According to ML-r2SCAN+rVV10 with HSE06 band edges, trigonal SrMg₂Sb₂ (101̄1) on top of cubic C (100) has a conduction band offset ΔE_c (positive if lower in C) of -3.34 eV.

At the ML-r2SCAN+rVV10 with HSE06 band edges level, C2/c LuNbO4(010) on Fd-3m Ge(111) shows a conduction band offset ΔE_c (positive if lower in Ge) of 0.19 eV.

According to ML-r2SCAN+rVV10 with HSE06 band edges, cubic InSb (110) on top of hexagonal LiO (101̄2), coincidence cell 3 has a conduction band offset ΔE_c (positive if lower in LiO) of -2.02 eV.

At the ML-r2SCAN+rVV10 with HSE06 band edges level, tetragonal Sr₂TiO₄ (001) on top of scheelite-type CaZnF₄ (112) shows a conduction band offset ΔE_c (positive if lower in CaZnF₄) of -1.23 eV.

At the ML-r2SCAN+rVV10 with HSE06 band edges level, hexagonal Na₃P (0001) on top of tetragonal CuInS₂ (110) shows a conduction band offset ΔE_c (positive if lower in CuInS₂) of 0.35 eV.

According to ML-r2SCAN+rVV10 with HSE06 band edges, P21/c XeF4(10-2) on P-3m1 SrMg2N2(0001) has a conduction band offset ΔE_c (positive if lower in SrMg₂N₂) of -0.67 eV.

At the ML-r2SCAN+rVV10 with HSE06 band edges level, cubic Cu₃TaS₄ (110) on top of rhombohedral SbI₃ (011̄2) shows a conduction band offset ΔE_c (positive if lower in SbI₃) of 1.29 eV.

At the ML-r2SCAN+rVV10 with HSE06 band edges level, rock-salt KH (100) on top of cubic NaCl (110), coincidence cell 2 shows a conduction band offset ΔE_c (positive if lower in NaCl) of -0.02 eV.

According to ML-r2SCAN+rVV10 with HSE06 band edges, cubic MnSe (100) on top of rhombohedral YOF (0001) has a conduction band offset ΔE_c (positive if lower in YOF) of -1.04 eV.

According to ML-r2SCAN+rVV10 with HSE06 band edges, cubic SrS (100) on top of tetragonal SnO (001) has a conduction band offset ΔE_c (positive if lower in SnO) of 2.17 eV.

According to ML-r2SCAN+rVV10 with HSE06 band edges, tetragonal KN₃ (101) on top of tetragonal TeO₂ (101) has a conduction band offset ΔE_c (positive if lower in TeO₂) of 1.99 eV.

According to ML-r2SCAN+rVV10 with HSE06 band edges, eulytite-type Bi₄Ge₃O₁₂ (110) on top of rhombohedral LaAlO₃ (112̄0) has a conduction band offset ΔE_c (positive if lower in LaAlO₃) of -0.79 eV.

According to ML-r2SCAN+rVV10 with HSE06 band edges, P-3m1 Sm2O2S(0001) on Pbam Bi2Al4O9(100) (remark: 4f levels left out) has a conduction band offset ΔE_c (positive if lower in Bi₂Al₄O₉) of 0.23 eV.

According to ML-r2SCAN+rVV10 with HSE06 band edges, triclinic Ca₂V₂O₇ (101) on top of hexagonal CuAlO₂ (101̄0) has a conduction band offset ΔE_c (positive if lower in CuAlO₂) of -1.36 eV.

According to ML-r2SCAN+rVV10 with HSE06 band edges, rhombohedral NaRhO₂ (0001) on top of Ruddlesden-Popper Ba₂ZrS₄ (001), coincidence cell 2 has a conduction band offset ΔE_c (positive if lower in Ba₂ZrS₄) of 2.41 eV.

According to ML-r2SCAN+rVV10 with HSE06 band edges, rhombohedral Sb₂Te₂Se (0001) on top of cubic CdTe (110) has a conduction band offset ΔE_c (positive if lower in CdTe) of -0.50 eV.

According to ML-r2SCAN+rVV10 with HSE06 band edges, trigonal Pr₂O₂Se (011̄1) on top of trigonal SiO₂ (101̄1), coincidence cell 2 (remark: 4f levels left out) has a conduction band offset ΔE_c (positive if lower in SiO₂) of -1.43 eV.

According to ML-r2SCAN+rVV10 with HSE06 band edges, ferroelectric orthorhombic ZrO₂ (110) on top of tetragonal HgCdTe₂ (100) [zincblende (110)] has a conduction band offset ΔE_c (positive if lower in HgCdTe₂) of 2.26 eV.

According to ML-r2SCAN+rVV10 with HSE06 band edges, R-3m AgInO2(01-12) on P4mm BaTiO3(110) has a conduction band offset ΔE_c (positive if lower in BaTiO₃) of -0.69 eV.

According to ML-r2SCAN+rVV10 with HSE06 band edges, Cmcm La3TaO7(110) on Fm-3m Rb2PtCl6(111) has a conduction band offset ΔE_c (positive if lower in Rb₂PtCl₆) of 3.48 eV.

At the ML-r2SCAN+rVV10 with HSE06 band edges level, Pnma SrHfO3(010) on P3121 BeF2(01-11), fit 2 shows a conduction band offset ΔE_c (positive if lower in BeF₂) of -1.17 eV.

According to ML-r2SCAN+rVV10 with HSE06 band edges, cubic PbSe (100) on top of tetragonal CuInSe₂ (101) has a conduction band offset ΔE_c (positive if lower in CuInSe₂) of -0.02 eV.

At the ML-r2SCAN+rVV10 with HSE06 band edges level, rhombohedral CsICl₂ (011̄2) on top of tetragonal CuGaSe₂ (110) shows a conduction band offset ΔE_c (positive if lower in CuGaSe₂) of 0.38 eV.

According to ML-r2SCAN+rVV10 with HSE06 band edges, Ia-3 Pr2O3(110) on P-1 CaGe2O5(10-1) (remark: 4f levels left out) has a conduction band offset ΔE_c (positive if lower in CaGe₂O₅) of 1.05 eV.